Values estimated by a neural network:

1. orthorhombic elemental phosphorus (P) (Cmce), H in an interstitial position (Hᵢ): ML-r2SCAN+rVV10 with HSE06 band edges (remark: further charges may be stable) (+/0) defect level above the top of the valence band 0.19 eV
2. monoclinic Ca₅MgTe₆ (C2/m), Ce dopant on a Ca site (Ce_Ca): ML-HSE06 (remark: further charges may be stable) (+/0) defect level above the top of the valence band 2.00 eV
3. lapieite (CuNiSbS₃), Cr dopant on a Cu site (Cr_Cu): ML-HSE06 (remark: further charges may be stable) (+/0) defect level above the top of the valence band 1.01 eV
4. hexagonal Bi₂Si₃O₉ (P6₃/m), Te dopant on a Bi site (Te_Bi): ML-r2SCAN with HSE06 band edges (remark: further charges may be stable) (+/0) defect level above the top of the valence band 3.24 eV
5. BeGeAs2 (I-42d), Sb on Ge's site: ML-r2SCAN with HSE06 band edges (remark: further charges may be stable) (+/0) defect level above the top of the valence band 1.16 eV
6. monoclinic calcium pentafluoroaluminate (CaAlF₅) (C2/c), O dopant on a F site (O_F): ML-r2SCAN with HSE06 band edges (remark: further charges may be stable) (+/0) defect level above the top of the valence band 1.40 eV
7. SiSeS (C2/m), O on Se's site: ML-HSE06 (remark: further charges may be stable) (+/0) defect level above the top of the valence band 0.01 eV
8. Ag2CdSnS4 (Pc), Sm on Cd's site: ML-DD-RSH-CAM (remark: further charges may be stable; 4f levels left out) (+/0) defect level above the top of the valence band 2.02 eV
9. Rb2Bi2(SO3)3F2 (Cm), interstitial O: ML-HSE06 (remark: further charges may be stable) (+/0) defect level above the top of the valence band 0.80 eV
10. monoclinic Zr₃Sn₂S₈ (C2/m), H in an interstitial position (Hᵢ): ML-HSE06 (remark: further charges may be stable) (+/0) defect level above the top of the valence band 1.18 eV
11. monoclinic Ca₃HfZr₂N₆ (C2/m), H in an interstitial position (Hᵢ): ML-r2SCAN with HSE06 band edges (remark: further charges may be stable) (+/0) defect level above the top of the valence band 1.39 eV
12. triclinic MgMoO₄·H₂O (P1̄), K dopant on an O site (K_O): ML-HSE06 (remark: further charges may be stable) (+/0) defect level above the top of the valence band 4.30 eV